Compound	Symmetry	Case	Method	Remark	Result
AgTi2Pt3	P4/mmm	-	ML-r2SCAN meta-GGA	-	G-modulus 71 GPa
rock-salt GdSb(100)/antifluorite K2Te(111)	-	-	ML-r²SCAN+rVV10 with HSE06 band edges	this method failed a lab check; 4f levels left out	Schottky barrier height for electrons 1.11 eV
nickel germanate	Pnma	nickel vacancy migration, ion charge: 2, path: the easiest	ML-HSE06 on a learned potential's paths	-	migration energy 0.88 eV
In0.5Al0.5P–In0.875Ga0.125As0.625P0.375 heterointerface, (001) orientation, at the in-plane lattice constant of In0.125Al0.875As	-	-	ML-HSE06 + SOC	this method failed a lab check	barrier height for holes going from In0.5Al0.5P to In0.875Ga0.125As0.625P0.375 -0.76 eV
amorphous Ge25Se46Ti29	-	-	ML-r2SCAN meta-GGA	a learned potential made the glass	static dielectric constant ε_0 20.7
ScMo on top of amorphous ZrO2	-	-	ML-r2SCAN meta-GGA	a learned potential made the glass; this method failed a lab check	effective work function (EWF) 3.60 eV
Mg2ZnPtF8	Cmmm	-	ML-r2SCAN meta-GGA	-	average electron effective mass 4.4 m0
amorphous Sb76Si4Te14S6	-	-	ML-r2SCAN meta-GGA	a learned potential made the glass	static dielectric constant ε_0 40.5